Machine-learning estimates, not calculations

## VH₂(111)/ScGe(001) interface
ML-predicted r²SCAN+rVV10 results
separation work: 1.79 J/m²

## FeB(001)/Mn₂Au(110) interface
ML-predicted r²SCAN+rVV10 results
separation work: 3.09 J/m²

## ZrW₂(100)/BaWO₄(001) interface
ML-predicted r²SCAN+rVV10 results
remark: this method failed a lab check: work of separation
separation work: 1.82 J/m²

## P6222 NbSi2(0001) on Im-3m Nb(100)
ML-predicted r²SCAN+rVV10 results
separation work: 4.19 J/m²

## BaAgSb(0001)/MgPdF₆(0001) interface
ML-predicted r²SCAN+rVV10 results
separation work: 2.58 J/m²

## Ba(110) deposited on ThO₂(110)
ML-predicted r²SCAN+rVV10 results
remark: this method failed a lab check: a work of adhesion's change between two substrates
ideal work of separation (W_sep): 0.85 J/m²

## P63/mmc Ti(0001) on P213 PdGa(100)
ML-predicted r²SCAN+rVV10 results
separation work: 3.62 J/m²

## Ce(001) deposited on CaO(110)
ML-predicted r²SCAN+rVV10 results
remark: this method failed a lab check: a work of adhesion's change between two substrates
ideal work of separation (W_sep): 1.67 J/m²

## Ir(111) deposited on MoC(101̄0)
ML-predicted r²SCAN+rVV10 results
remark: this method has passed no lab check, and failed one on pairs that react
ideal work of separation (W_sep): 4.76 J/m²

## BiTaO₄(110)/SnO₂(100) interface
ML-predicted r²SCAN+rVV10 results
separation work: 1.77 J/m²

## CuAu(101)/BeTe(110) interface
ML-predicted r²SCAN+rVV10 results
remark: this method failed a lab check: work of separation
separation work: 0.87 J/m²

## PrMg(100)/ScNi₂(100) interface
ML-predicted r²SCAN+rVV10 results
separation work: 2.81 J/m²

## Pm-3m TaIr3(100) on P21/c Co2Al9(001)
ML-predicted r²SCAN+rVV10 results
separation work: 6.13 J/m²

## Pnnm CuSe2(001) on Pnna BiNbO4(110)
ML-predicted r²SCAN+rVV10 results
remark: this method failed a lab check: work of separation
separation work: 0.65 J/m²

## Rh(110)/HfSi(110) interface
ML-predicted r²SCAN+rVV10 results
separation work: 5.41 J/m²

## Fm-3m Co2FeAl(100) on I-42m Cu2CdSiTe4(001)
ML-predicted r²SCAN+rVV10 results
remark: this method failed a lab check: work of separation
separation work: 2.34 J/m²

## Ir(001) deposited on WSi₂(110)
ML-predicted r²SCAN+rVV10 results
remark: this method has passed no lab check, and failed one on pairs that react
ideal work of separation (W_sep): 5.44 J/m²

## Pm-3m NiAl(110) on Pm-3m Po(100)
ML-predicted r²SCAN+rVV10 results
separation work: 1.06 J/m²

## tetragonal MoO₂(100)/SrHg(110) interface
ML-predicted r²SCAN+rVV10 results
separation work: 1.79 J/m²

## Sc₅Ge₃(0001)/AlP(111)B interface
ML-predicted r²SCAN+rVV10 results
remark: this method failed a lab check: work of separation
separation work: 2.44 J/m²

## PdGa(100)/KErS₂(0001) interface
ML-predicted r²SCAN+rVV10 results
remark: this method failed a lab check: work of separation
separation work: 0.35 J/m²

## HfB₂(0001)/Ta₂C(011̄1) interface
ML-predicted r²SCAN+rVV10 results
separation work: 5.05 J/m²

## DyH₂(111)/La₄Ti₃O₁₂(011̄2) interface
ML-predicted r²SCAN+rVV10 results
remark: this method failed a lab check: work of separation
separation work: 1.23 J/m²

## Y(0001) deposited on Si-terminated Mo₅Si₃(110)
ML-predicted r²SCAN+rVV10 results
remark: this method has passed no lab check, and failed one on pairs that react
ideal work of separation (W_sep): 3.12 J/m²